Output of a DFT surrogate for known or invented materials (not calculations):

amorphous Fe86Ba14 oxide by ML-r²SCAN+rVV10 (remark: a learned potential made the glass) => Young's modulus 81 GPa
Al0.75Ge0.15Ba0.1O1.525 glass by ML-r²SCAN+rVV10 (remark: a learned potential made the glass) => Young's modulus 117 GPa
Hf0.6B0.34Si0.06O1.83 glass by ML-r²SCAN+rVV10 (remark: a learned potential made the glass) => Young's modulus 111 GPa
amorphous Ti78Cu17Si5 by ML-DFT-r2SCAN (remark: a learned potential made the glass; the modulus is about 15% above a fully relaxed glass's) => Young's modulus 98 GPa
Ga0.38Ge0.12Si0.1Te0.4 glass by ML-r²SCAN+rVV10 (remark: a learned potential made the glass) => Young's modulus 44.9 GPa
B0.03N0.97 glass (2.472 g/cc) by ML-r²SCAN+rVV10 (remark: a learned potential made the glass) => Young's modulus 175 GPa
Si0.36N0.17O0.47 glass (2.371 g/cc) by ML-r²SCAN+rVV10 (remark: a learned potential made the glass) => Young's modulus 137 GPa
BiSrOxNy glass (Bi:Sr = 66:34, O:N = 54:46) by ML-r²SCAN+rVV10 (remark: a learned potential made the glass) => Young's modulus 37.9 GPa